1. triclinic Ga1 Li1 O3 Se1 Sn1 (space group P1): ML-HSE electronic polarizability αe 13.5 Å³ per formula unit
2. trigonal F6 Sn1 Sr1 Zn1 (space group P312): ML-r²SCAN electronic polarizability αe 12.0 Å³ per formula unit
3. Sr2VSO6 (space group C2/m): ML-r2SCAN+U and HSE06 electronic polarizability αe 14.2 Å³ per formula unit
4. orthorhombic Li1 Mg1 O4 V1 (space group Cmcm): ML-HSE electronic polarizability αe 7.6 Å³ per formula unit
5. monoclinic Ca1 Nb1 O6 V1 Y1 (space group Pc): ML-r2SCAN+U and HSE06 electronic polarizability αe 17.1 Å³ per formula unit
6. RbHSO4 (space group P1): ML-HSE electronic polarizability αe 7.1 Å³ per formula unit
7. trigonal O7 Rb4 V2 (space group P-3m1): ML-r²SCAN electronic polarizability αe 23.1 Å³ per formula unit
8. monoclinic Ca1 F17 Li2 Pa1 Ti2 (space group C2/c): ML-HSE electronic polarizability αe 20.1 Å³ per formula unit
9. monoclinic Au1 Cu1 P3 (space group C2/m): ML-r²SCAN electronic polarizability αe 17.8 Å³ per formula unit
10. triclinic Ca1 O12 Se3 Zr1 (space group P1): ML-HSE electronic polarizability αe 24.0 Å³ per formula unit
11. rhombohedral Ca2 O8 Sr1 V2 (space group R-3): ML-HSE electronic polarizability αe 18.3 Å³ per formula unit
12. triclinic Ag3 In3 Li1 Na1 S9 (space group P-1): ML-r2SCAN and r2SCAN+rVV10 electronic polarizability αe 55.7 Å³ per formula unit